Machine-learning estimates, not calculations

{"compound": "cubic CsPbF3(100)/orthorhombic GeSe(100) interface", "method": "ML-r²SCAN+rVV10", "work of separation [J m⁻²]": 0.34}